Surrogate-model predictions

We ran surrogate HSE06 on a defect pair of a substitutional N impurity at the O site and a substitutional Ta impurity at the Y site in cubic yttrium(III) oxide (Ia3̄, cubic) (remark: shallow levels aren't counted) and found that its transition level above valence band (+1/0) is 4.85 eV.

When a defect pair of a substitutional Be impurity at the Sr site and a substitutional Se impurity at the O site in tetragonal strontium titanium oxide (I4/mcm, tetragonal) is calculated with surrogate HSE06 (remark: shallow levels aren't counted), the transition level above valence band (+4/+2) is 1.06 eV.